Within ML-DFT-r2SCAN, NiS4Ti2 (space group No. 8) is found to have a plasma frequency ωp of 0.53 eV.